Predictions of a model fitted to DFT for possibly hypothetical materials (not calculations):

RbFe2Se3 (Cmcm) | ML-r²SCAN and HSE06 | optical dielectric constant: 5.94
PbZrO3/CaSnO3 on KNbO3(001) | an ML model of a dielectric-dependent hybrid + SOC (remark: this method failed a lab check) | electron barrier from PbZrO3 into CaSnO3: 0.13 eV